Estimates for ideal, clean interfaces

[surrogate r2SCAN+rVV10] film of Ti2AlN(0001) on SiC(111)B [F-43m] (remark: this method failed a lab check: work of separation): work of separation per unit area = 6.2 J m-2
[surrogate r2SCAN+rVV10] film of CuAu(110) on Cr(100): work of separation per unit area = 3 J m-2
[surrogate r2SCAN+rVV10] Ni(001) in contact with N-ended ε-Fe2N-structured Ta2N(0001) (remark: this method has passed no lab check, and failed one on pairs that react): interface separation energy = 3.2 J m-2
[surrogate r2SCAN+rVV10] film of NbGe2(10-11) on YCu5(11-21): work of separation per unit area = 2.9 J m-2
[surrogate r2SCAN+rVV10] film of Cu2SnTe3(010) on LaPb3(110): work of separation per unit area = 1.1 J m-2
[surrogate r2SCAN+rVV10] film of MgAl2O4(110) on LaRhO3(001): work of separation per unit area = 2.9 J m-2
[surrogate r2SCAN+rVV10] film of Ca2AsI(0001) on Ba3V2O8(01-12): work of separation per unit area = 0.3 J m-2
[surrogate r2SCAN+rVV10] film of Cs(110) on GeAsSe(001) (remark: this method failed a lab check: work of separation): work of separation per unit area = 0.7 J m-2
[surrogate r2SCAN+rVV10] P6/mmm YSi2(10-10) on R-3m NaYS2(10-14) (remark: this method failed a lab check: work of separation): work of separation per unit area = 0.7 J m-2
[surrogate r2SCAN+rVV10] Pt(001) in contact with C(111) (diamond type) (remark: this method failed its lab check): interface separation energy = 2.3 J m-2
[surrogate r2SCAN+rVV10] P63/mmc Nb4AlC3(0001) on P4/nmm NaMgAs(001) (remark: this method failed a lab check: work of separation): work of separation per unit area = 0.8 J m-2
[surrogate r2SCAN+rVV10] Ga(010) in contact with O-ended delafossite-structured PtCoO2(0001) (remark: this method has passed no lab check, and failed one on pairs that react): interface separation energy = 3.1 J m-2
[surrogate r2SCAN+rVV10] Fd-3m ZrMo2(110) on Fd-3m LuIr2(100): work of separation per unit area = 4.7 J m-2
[surrogate r2SCAN+rVV10] P21/m TaSe3(001) on Fm-3m ThO2(110) (remark: this method failed a lab check: work of separation): work of separation per unit area = 0.6 J m-2
[surrogate r2SCAN+rVV10] film of PtCoO2(0001) on BaAg5(0001): work of separation per unit area = 3.5 J m-2
[surrogate r2SCAN+rVV10] I-42d AgGaSe2(110) on R-3m CsICl2(01-12): work of separation per unit area = 0.3 J m-2
[surrogate r2SCAN+rVV10] film of Zn(10-10) on cubic ZnS(110) (remark: this method failed a lab check: work of separation): work of separation per unit area = 0.5 J m-2
[surrogate r2SCAN+rVV10] film of WP2(021) on tetragonal GeO2(110) (remark: this method failed a lab check: work of separation): work of separation per unit area = 0.7 J m-2
[surrogate r2SCAN+rVV10] film of Ti3B4(001) on WB(112): work of separation per unit area = 4.7 J m-2
[surrogate r2SCAN+rVV10] film of Si3Ge(112) [diamond structure (110)] on ScPtSb(110): work of separation per unit area = 2 J m-2
[surrogate r2SCAN+rVV10] film of Pt2Ge(10-10) on Cu15Si4(100): work of separation per unit area = 3.2 J m-2
[surrogate r2SCAN+rVV10] Fd-3m LiGa(100) on P4/nmm BaHI(001) (remark: this method failed a lab check: work of separation): work of separation per unit area = 0.2 J m-2
[surrogate r2SCAN+rVV10] film of ZrIr3(111) on Ta4AlC3(0001): work of separation per unit area = 5.5 J m-2
[surrogate r2SCAN+rVV10] film of PtIn2(110) on Zr5Si3(10-10): work of separation per unit area = 2.9 J m-2